Neural-network predictions for real and hypothetical materials (not simulated directly)

At the ML-r2SCAN+rVV10 level, glassy Te$_{0.73}$Ge$_{0.27}$O$_2$ (remark: a learned potential made the glass) shows a Young's modulus (Y) of 48.9 GPa.
According to ML-r2SCAN meta-GGA, a-Fe$_{0.73}$Zr$_{0.13}$B$_{0.14}$ (remark: a learned potential made the glass; the modulus is about 15% above a fully relaxed glass's) has a Young's modulus (Y) of 139 GPa.
According to ML-r2SCAN+rVV10, glassy Zr$_{0.89}$Ca$_{0.06}$Al$_{0.05}$O$_{1.915}$ (remark: a learned potential made the glass) has a Young's modulus (Y) of 136 GPa.
At the ML-r2SCAN+rVV10 level, glassy SiHfO$_x$N$_y$ (Si:Hf = 62:38, O:N = 76:24) (remark: a learned potential made the glass) shows a Young's modulus (Y) of 116 GPa.
According to ML-r2SCAN meta-GGA, glassy W$_{0.32}$Ti$_{0.15}$N$_{0.53}$ (remark: a learned potential made the glass; the modulus is about 15% above a fully relaxed glass's) has a Young's modulus (Y) of 203 GPa.
According to ML-r2SCAN meta-GGA, glassy Ni$_{0.74}$P$_{0.1}$N$_{0.16}$ (remark: a learned potential made the glass; the modulus is about 15% above a fully relaxed glass's) has a Young's modulus (Y) of 120 GPa.
According to ML-r2SCAN+rVV10, glassy TiNbO$_x$N$_y$ (Ti:Nb = 78:22, O:N = 70:30) (remark: a learned potential made the glass) has a Young's modulus (Y) of 146 GPa.
According to ML-r2SCAN+rVV10, glassy Al$_{0.95}$W$_{0.05}$O$_{1.575}$ (remark: a learned potential made the glass) has a Young's modulus (Y) of 155 GPa.
At the ML-r2SCAN+rVV10 level, glassy Si–B–N–H (49 at.% Si, 39 at.% B, 9 at.% N and 3 at.% H, ρ = 2.046 g/cm³) (remark: a learned potential made the glass) shows a Young's modulus (Y) of 113 GPa.
According to ML-r2SCAN+rVV10, amorphous Al63Hf37 oxide (remark: a learned potential made the glass) has a Young's modulus (Y) of 156 GPa.
According to ML-r2SCAN+rVV10, glassy Pb$_{0.28}$Ge$_{0.31}$Se$_{0.41}$ (remark: a learned potential made the glass) has a Young's modulus (Y) of 28.2 GPa.
According to ML-r2SCAN+rVV10, glassy Ge$_{0.09}$As$_{0.23}$Te$_{0.68}$ (remark: a learned potential made the glass) has a Young's modulus (Y) of 19.3 GPa.
According to ML-r2SCAN+rVV10, glassy GaHfNbO$_x$N$_y$ (Ga:Hf:Nb = 68:20:12, O:N = 50:50) (remark: a learned potential made the glass) has a Young's modulus (Y) of 133 GPa.
At the ML-r2SCAN meta-GGA level, glassy Ti$_{0.6}$Si$_{0.18}$B$_{0.22}$ (remark: a learned potential made the glass; the modulus is about 15% above a fully relaxed glass's) shows a Young's modulus (Y) of 168 GPa.
According to ML-r2SCAN+rVV10, glassy Sn$_{0.52}$Zr$_{0.3}$Ba$_{0.18}$O$_{1.82}$ (remark: a learned potential made the glass) has a Young's modulus (Y) of 101 GPa.
According to ML-r2SCAN+rVV10, glassy Al$_{0.36}$Hf$_{0.35}$Zr$_{0.29}$O$_{1.82}$ (remark: a learned potential made the glass) has a Young's modulus (Y) of 148 GPa.
According to ML-r2SCAN+rVV10, amorphous Mo72Y28 oxide (remark: a learned potential made the glass) has a Young's modulus (Y) of 53 GPa.
At the ML-r2SCAN+rVV10 level, glassy Hf$_{0.85}$La$_{0.08}$Lu$_{0.07}$O$_{1.925}$ (remark: a learned potential made the glass) shows a Young's modulus (Y) of 139 GPa.
According to ML-r2SCAN+rVV10, amorphous B69Ba31 oxynitride with 47% N (remark: a learned potential made the glass) has a Young's modulus (Y) of 47.3 GPa.
According to ML-r2SCAN+rVV10, glassy SiTaBO$_x$N$_y$ (Si:Ta:B = 67:29:4, O:N = 58:42) (remark: a learned potential made the glass) has a Young's modulus (Y) of 125 GPa.
According to ML-r2SCAN+rVV10, glassy C–H (51 at.% C and 49 at.% H, ρ = 2.319 g/cm³) (remark: a learned potential made the glass) has a Young's modulus (Y) of 313 GPa.
According to ML-r2SCAN+rVV10, glassy Te$_{0.63}$Ge$_{0.17}$Si$_{0.15}$Ta$_{0.05}$O$_{2.025}$ (remark: a learned potential made the glass) has a Young's modulus (Y) of 52.2 GPa.
At the ML-r2SCAN+rVV10 level, amorphous S58Te31Si11 (remark: a learned potential made the glass) shows a Young's modulus (Y) of 14.9 GPa.
At the ML-r2SCAN+rVV10 level, glassy B$_{0.6}$Mg$_{0.4}$O$_{1.3}$ (remark: a learned potential made the glass) shows a Young's modulus (Y) of 76 GPa.